| formula | space group | system | functional | remark | result |
|---|---|---|---|---|---|
| CaMg<sub>6</sub>Al<sub>2</sub> (113) | P4/mmm | - | ML-DFT-r2SCAN | - | surface energy 0.81 J/m2 |
| BaEu<sub>2</sub>V<sub>2</sub>O<sub>8</sub> | R-3m | vanadium on the Ba site | ML-r²SCAN with HSE06 band edges | further charges may be stable | (0/-) acceptor level above the valence band 1.76 eV |